# Values estimated by a neural network

With ML-r2SCAN, we obtain for Na3AlMo2O6(AsO4)2 (P4/mmm) an electron density of states mass of 6.0 m_e.